Neural-network predictions for real and hypothetical materials

LaVO4 in I41/amd, hydrogen interstitial (H_{i})
functional: ML-HSE06
remark: further charges may be stable
transition level below conduction band (+1/0): 1.2 eV

HfNCl in P4/nmm, evaluated at temperature T = 300 K
functional: ML-r²SCAN
tunnelling percent of conductivity: 2

Ba3PdAs2 in P-1
functional: ML-HSE06
estimated least direct gap with spin-orbit coupling: 0.7 eV

HfZr2V3As3 in I4/mmm
functional: ML-r²SCAN
elastic constant (C13): 87 GPa

La6Ru2Bi in C2/m
functional: ML-r²SCAN
absorption of a small sphere in water (700 to 1350 nm): 5.3 μm²/μm³

Mg30CoVO32 in P4/mmm
functional: ML-r2SCAN+U
largest atomic moment: 2.6 μB

Sr2PtAl7 in P-4m2
functional: ML-r²SCAN
interband ε2 (1.25 eV): 21

C2H10Sb2Ge4N2O12 in P21
functional: ML-r2SCAN+rVV10 shifted to the HSE06 gap
direct absorption at 589 nm: 0 per μm

Hf6PtAs2 in P-62m
functional: ML-r²SCAN
states at the Fermi level: 0.50 per eV per atom

Cu12GaGe3 in P4/mmm
functional: ML-r²SCAN
cohesive energy: 3.8 eV/atom

orthorhombic SnS(100)/cubic PbSe(111) interface
functional: ML-r2SCAN+rVV10
interface dipole: 0.0 eV

TiNiSi in P-62m
functional: ML-r²SCAN
transverse sound speed: 4.3 km/s

Li4Be(NH2)6 in C2221
functional: ML-r²SCAN
Poisson ratio: 0.25

Y6Hf4MgSn6Ru7 in Pbam
functional: ML-r²SCAN
cohesive energy with spin-orbit coupling: 5.3 eV/atom

Li4AsNp3S8 in R-3m
functional: ML-r²SCAN
electron mass (along c): 5 m_e

Mn2CuInO6 in Pbam
functional: ML-r2SCAN+rVV10
cohesive energy: 4.8 eV/atom